Calculated results with some random noise added

Task: estimate the approximate r2SCAN result for S on the P site paired with a P vacancy with charge 0 in zinc-blende InP.
Answer: migration enthalpy (in all three dimensions) 1.98 eV

Task: estimate the approximate HSE06 result for interstitial N [+3] in TiO2 (rutile).
Answer: kinetic barrier to long-range diffusion (in all three dimensions) 1.6 eV

Q: What does approximate HSE06 give for interstitial Li atoms carrying total charge +1 in Hf0.5Zr0.5O2 in hafnia's polar orthorhombic form, with Hf and Zr in alternate (001) planes?
A: The hopping barrier for long-range diffusion (along [1 0 0]) is 1.06 eV.

Task: estimate the approximate r2SCAN result for Sc migration by the vacancy mechanism in MgO (Fm-3m) (rock-salt, on Mg's site, paired with a vacancy of Mg, charge -1).
Answer: energy barrier for diffusion (excluding formation) (in all three dimensions) 3.42 eV

Q: What does approximate r2SCAN give for Ge on Ga moving with a neighbouring V_Ga [-2] in GaSb (F-43m) (zinc-blende)?
A: The migration energy (in all three dimensions) is 1.78 eV.

Q: What does approximate r2SCAN give for the C interstitial [0] in bulk hexagonal BN (unpaired electrons: 2)?
A: The migration barrier (within the (0 0 1) plane) is 0.92 eV.

Q: What does approximate r2SCAN give for Pt on interstitial sites carrying total charge 0 in β-Ga2O3?
A: The diffusion barrier (along [0 1 0]) is 0.83 eV.

Q: What does approximate HSE06 give for diffusing Ti interstitials with charge +2 in AlN (P63mc) (wurtzite, unpaired electrons: 2) (remark: r2SCAN's barrier changed by +0.32 eV from the smaller supercell to the larger, so it may not be converged in the cell's size; The lowest form's or the saddle's largest moves, in the smaller cell and then in HSE06, add up to over 0.8 Å, so HSE06's value is less sure)?
A: The energy barrier for diffusion (excluding formation) (within the (0 0 1) plane) is 2.01 eV.

Task: estimate the approximate DFT-r2SCAN result for vanadium interstitial migration in Sc₂O₃ (scandium(III) oxide) (Ia3̄) (bixbyite, charge state +2, unpaired electrons: 3).
Answer: migration barrier in all three dimensions 2.24 eV

Task: estimate the approximate HSE06 result for In_C + V_C complex in the -2 charge state in C (Fd-3m) (diamond-cubic, unpaired electrons: 1) (remark: r2SCAN's barrier changed by -0.86 eV from the smaller supercell to the larger, so it may not be converged in the cell's size).
Answer: energy barrier for diffusion (excluding formation) (in all three dimensions) 10.28 eV

Q: What does approximate r2SCAN give for B on interstitial sites, q = +3 in orthorhombic Si2N2O?
A: The migration enthalpy (along [0 0 1]) is 1.91 eV.

Task: estimate the approximate r2SCAN result for the +2 state of Te_As–V_As pair in In0.5Ga0.5As, with In and Ga in alternate (001) planes (the real alloy is mostly random) (remark: The guest and the vacancy have formal charges of one sign, so they may repel, and be kept together only by the definition; In r2SCAN, at the highest saddle, a mostly filled level lies 0.22 eV above the host's conduction edge, so with that method's gap the defect may not hold this charge there).
Answer: rate-limiting migration barrier (within the (0 0 1) plane) 2.45 eV

Task: estimate the approximate r2SCAN result for mobile interstitial H, q = -1 in ZnSe (F-43m) (zinc-blende).
Answer: long-range migration barrier (in all three dimensions) 1.13 eV